ML estimates for materials that may not exist (not simulated directly)

With ML-DFT-r2SCAN, we obtain for non-crystalline Ti₀.₅₂Ga₀.₂₄In₀.₂₄Ox (remark: a learned potential made the glass) a static dielectric constant of 20.7.
Calculations on amorphous Ir70Bi26Hf4 oxide with ML-DFT-r2SCAN (remark: a learned potential made the glass) yield a static dielectric constant of 18.3.
Calculations on amorphous Sn80Si14In6 oxide with ML-DFT-r2SCAN (remark: a learned potential made the glass) yield a static dielectric constant of 13.3.
With ML-DFT-r2SCAN, we obtain for non-crystalline Te₀.₇₄Nb₀.₁₅Ge₀.₀₇Ta₀.₀₄Ox (remark: a learned potential made the glass) a static dielectric constant of 23.3.
With ML-DFT-r2SCAN, we obtain for non-crystalline Na₀.₃₆Hf₀.₃₄La₀.₃Ox (remark: a learned potential made the glass) a static dielectric constant of 17.4.
With ML-DFT-r2SCAN, we obtain for amorphous In53W36Sn8Ti3 oxide (remark: a learned potential made the glass) a static dielectric constant of 14.5.
With ML-DFT-r2SCAN, we obtain for non-crystalline SnHfZnOx (Sn:Hf:Zn = 81:12:7) (remark: a learned potential made the glass) a static dielectric constant of 15.2.
With ML-DFT-r2SCAN, we obtain for non-crystalline Ti₀.₄₉Nb₀.₄₆Si₀.₀₅Ox (remark: a learned potential made the glass) a static dielectric constant of 25.3.
Calculations on non-crystalline Si₀.₅₅La₀.₂₃K₀.₂₂Ox with ML-DFT-r2SCAN (remark: a learned potential made the glass) yield a static dielectric constant of 9.1.
With ML-DFT-r2SCAN, we obtain for non-crystalline lanthanum yttrium oxide (Y/(La+Y) = 0.31) (remark: a learned potential made the glass) a static dielectric constant of 23.8.
With ML-DFT-r2SCAN, we obtain for non-crystalline Si₀.₄Ge₀.₃₆Al₀.₂₄Ox (remark: a learned potential made the glass) a static dielectric constant of 5.22.
Calculations on non-crystalline Hf₀.₆₈B₀.₁₈Zr₀.₁₄Ox with ML-DFT-r2SCAN (remark: a learned potential made the glass) yield a static dielectric constant of 17.3.